As1 In3 S3 in Cm, #8 was studied in ML-r2SCAN, quasi-harmonic to first order, where its r²SCAN orientation-averaged coefficient of linear thermal expansion at room temperature equals 7.0 ×10⁻⁶ K⁻¹.
Within ML-r2SCAN, La4HfTh2GeMo in Pnma is found to have a mean linear CTE at room temperature of 9.6 ×10⁻⁶ K⁻¹.
Within ML-r2SCAN, quasi-harmonic to first order, CrN2 in P63/mmc is found to have a r²SCAN orientation-averaged coefficient of linear thermal expansion at room temperature of 3.6 ×10⁻⁶ K⁻¹.
Within ML-r2SCAN, quasi-harmonic to first order, Ni2 Sb1 Zn2 in Pmc2₁, #26 is found to have a r²SCAN orientation-averaged coefficient of linear thermal expansion at room temperature of 16.8 ×10⁻⁶ K⁻¹.